Predictions of a model fitted to DFT

ML-r²SCAN run on GaN(10-10) contacted by Mg3La finished: interfacial energy γ = -0.33 J m-2
ML-r²SCAN run on AlP(110) contacted by Pd finished: interfacial energy γ = -1.72 J m-2
ML-r²SCAN run on SiGe(110) contacted by CaGe2 finished: interfacial energy γ = 0.48 J m-2
ML-r²SCAN run on InGaAs2(001) contacted by Pd5In3 finished: interfacial energy γ = 0.80 J m-2
ML-r²SCAN run on ZnTe(001) contacted by ScPd3 finished: interfacial energy γ = 0.41 J m-2
ML-r²SCAN run on GaSb(100) contacted by TiAl finished: interfacial energy γ = 0.73 J m-2
ML-r²SCAN run on Ge(110) contacted by VP4 finished: interfacial energy γ = 1.02 J m-2
ML-r²SCAN run on Cd2SeTe(110) contacted by VZn3 finished: interfacial energy γ = 0.86 J m-2
ML-r²SCAN run on ZnO(0001) contacted by Cr3Si finished: interfacial energy γ = 1.05 J m-2
ML-r²SCAN run on SiGe(100) contacted by Pd3B finished: interfacial energy γ = -0.21 J m-2
ML-r²SCAN run on Lu3Si5 on InGaP2(110) finished: interfacial energy γ = -0.09 J m-2
ML-r²SCAN run on InAlP2(001) contacted by YSn3 finished: interfacial energy γ = -0.11 J m-2